Task: estimate the ML-HSE06 + spin-orbit coupling result for AlSb/AlSb on InAs(001) (remark: this method failed a lab check).
Answer: VBM of the first layer relative to the second layer 0.00 eV

Q: What does ML-HSE06 + spin-orbit coupling give for AlxGa1−xN (x = 0.125)/In0.25Al0.625Ga0.125N on AlN(0001) (remark: this method failed a lab check)?
A: The VBM of the first layer relative to the second layer is -0.01 eV.

Task: estimate the ML-HSE06 + spin-orbit coupling result for AlP/AlxGa1−xP (x = 0.0625) on GaAs(001) (remark: this method failed a lab check).
Answer: VBM of the first layer relative to the second layer -0.58 eV

Task: estimate the ML-HSE06 + spin-orbit coupling result for GaAs1−xSbx (x = 0.75)/AlAs1−xPx (x = 0.1875) on InP(001) (remark: this method failed a lab check).
Answer: VBM of the first layer relative to the second layer 1.11 eV

Task: estimate the ML-HSE06 + spin-orbit coupling result for In0.5625Al0.3125Ga0.125P/AlAs1−xPx (x = 0.3125) on GaP(001) (remark: this method failed a lab check).
Answer: VBM of the first layer relative to the second layer 0.10 eV

Q: What does ML-HSE06 + spin-orbit coupling give for InxGa1−xAs (x = 0.9375)/AlxGa1−xAs (x = 0.1875) on AlAs0.6875P0.3125(001) (remark: this method failed a lab check)?
A: The VBM of the first layer relative to the second layer is 0.45 eV.

Task: estimate the ML-HSE06 + spin-orbit coupling result for GaSb/ZnxMg1−xSe (x = 0.875) on GaAs(001) (remark: this method failed a lab check).
Answer: VBM of the first layer relative to the second layer 2.11 eV

Task: estimate the ML-HSE06 + spin-orbit coupling result for InxGa1−xSb (x = 0.125)/AlAs1−xSbx (x = 0.75) on AlSb(110) (remark: this method failed a lab check).
Answer: VBM of the first layer relative to the second layer 0.52 eV

Q: What does ML-HSE06 + spin-orbit coupling give for InxGa1−xAs (x = 0.8125)/In0.125Al0.6875Ga0.1875As0.625Sb0.375 on GaSb(001) (remark: this method failed a lab check)?
A: The VBM of the first layer relative to the second layer is -0.07 eV.

Task: estimate the ML-HSE06 + spin-orbit coupling result for AlAs1−xSbx (x = 0.6875)/InP1−xSbx (x = 0.375) on InAs0.375P0.625(001) (remark: this method failed a lab check).
Answer: VBM of the first layer relative to the second layer -0.22 eV

Q: What does ML-HSE06 + spin-orbit coupling give for AlAs1−xPx (x = 0.3125)/InxGa1−xP (x = 0.875) on GaAs(001) (remark: this method failed a lab check)?
A: The VBM of the first layer relative to the second layer is -0.31 eV.

Task: estimate the ML-HSE06 + spin-orbit coupling result for InxAl1−xN (x = 0.3125)/AlxGa1−xN (x = 0.75) on ZnO(0001) (remark: this method failed a lab check).
Answer: VBM of the first layer relative to the second layer 0.25 eV

Task: estimate the ML-HSE06 + spin-orbit coupling result for Al0.1875Ga0.8125As0.3125Sb0.6875/InxAl1−xAs (x = 0.25) on InP(001) (remark: this method failed a lab check).
Answer: VBM of the first layer relative to the second layer 0.86 eV

Q: What does ML-HSE06 + spin-orbit coupling give for Hg0.5Cd0.5Se0.6875Te0.3125/InxGa1−xAs (x = 0.875) on In0.25Al0.75Sb(001) (remark: this method failed a lab check)?
A: The VBM of the first layer relative to the second layer is -0.26 eV.

Task: estimate the ML-HSE06 + spin-orbit coupling result for InxGa1−xAs (x = 0.9375)/InxAl1−xAs (x = 0.25) on GaAs0.375Sb0.625(001) (remark: this method failed a lab check).
Answer: VBM of the first layer relative to the second layer 0.35 eV

Q: What does ML-HSE06 + spin-orbit coupling give for InxGa1−xAs (x = 0.5625)/MgS0.5Se0.25Te0.25 on Zn0.52Cd0.48Se(110) (remark: this method failed a lab check)?
A: The VBM of the first layer relative to the second layer is 1.35 eV.

Task: estimate the ML-HSE06 + spin-orbit coupling result for Al0.25Ga0.75As0.4375P0.5625/Si1−xGex (x = 0.71875) on AlP(001) (remark: this method failed a lab check).
Answer: VBM of the first layer relative to the second layer -0.85 eV

Task: estimate the ML-HSE06 + spin-orbit coupling result for InxGa1−xAs (x = 0.1875)/AlxGa1−xAs (x = 0.4375) on GaSb(001) (remark: this method failed a lab check).
Answer: VBM of the first layer relative to the second layer 0.17 eV

Q: What does ML-HSE06 + spin-orbit coupling give for Ge/Zn0.4375Mg0.5625S0.6875Te0.3125 on GaAs(001) (remark: this method failed a lab check)?
A: The VBM of the first layer relative to the second layer is 1.40 eV.

Task: estimate the ML-HSE06 + spin-orbit coupling result for GaAs1−xPx (x = 0.625)/In0.0625Al0.6875Ga0.25As0.0625P0.75Sb0.1875 on GaAs(001) (remark: this method failed a lab check).
Answer: VBM of the first layer relative to the second layer 0.18 eV

Task: estimate the ML-HSE06 + spin-orbit coupling result for In0.25Ga0.75As0.625Sb0.375/GaAs1−xSbx (x = 0.6875) on GaP(001) (remark: this method failed a lab check).
Answer: VBM of the first layer relative to the second layer -0.21 eV

Task: estimate the ML-HSE06 + spin-orbit coupling result for Si1−xGex (x = 0.625)/Ge on Si0.78125Ge0.21875(001) (remark: this method failed a lab check).
Answer: VBM of the first layer relative to the second layer -0.40 eV

Q: What does ML-HSE06 + spin-orbit coupling give for In0.6875Ga0.3125As0.625Sb0.375/In0.6875Ga0.3125As on GaSb(110) (remark: this method failed a lab check)?
A: The VBM of the first layer relative to the second layer is 0.23 eV.

Task: estimate the ML-HSE06 + spin-orbit coupling result for GaP1−xSbx (x = 0.875)/InxGa1−xAs (x = 0.625) on InP(001) (remark: this method failed a lab check).
Answer: VBM of the first layer relative to the second layer 0.66 eV

Q: What does ML-HSE06 + spin-orbit coupling give for In0.625Al0.1875Ga0.1875As/In0.875Ga0.125As on GaSb(110) (remark: this method failed a lab check)?
A: The VBM of the first layer relative to the second layer is -0.02 eV.

Task: estimate the ML-HSE06 + spin-orbit coupling result for In0.3125Al0.4375Ga0.25P/In0.1875Al0.8125As0.3125Sb0.6875 on InAs0.875Sb0.125(110) (remark: this method failed a lab check).
Answer: VBM of the first layer relative to the second layer -0.35 eV

Q: What does ML-HSE06 + spin-orbit coupling give for InAs0.5P0.5/Al0.6875Ga0.3125Sb on GaSb(001) (remark: this method failed a lab check)?
A: The VBM of the first layer relative to the second layer is -0.43 eV.

Task: estimate the ML-HSE06 + spin-orbit coupling result for In0.125Ga0.875As0.25Sb0.75/In0.25Al0.3125Ga0.4375Sb on InAs(001) (remark: this method failed a lab check).
Answer: VBM of the first layer relative to the second layer -0.05 eV

Task: estimate the ML-HSE06 + spin-orbit coupling result for In0.125Ga0.875As0.5625P0.4375/Zn0.5625Mg0.4375S0.125Se0.6875Te0.1875 on GaAs(001) (remark: this method failed a lab check).
Answer: VBM of the first layer relative to the second layer 0.67 eV

Q: What does ML-HSE06 + spin-orbit coupling give for InxGa1−xSb (x = 0.4375)/InxAl1−xAs (x = 0.375) on InAs(001) (remark: this method failed a lab check)?
A: The VBM of the first layer relative to the second layer is 0.89 eV.

Q: What does ML-HSE06 + spin-orbit coupling give for AlxGa1−xAs (x = 0.125)/Al0.875Ga0.125As0.8125Sb0.1875 on GaAs(001) (remark: this method failed a lab check)?
A: The VBM of the first layer relative to the second layer is 0.06 eV.

Q: What does ML-HSE06 + spin-orbit coupling give for In0.5625Al0.3125Ga0.125As/AlP on Ge(001) (remark: this method failed a lab check)?
A: The VBM of the first layer relative to the second layer is 0.87 eV.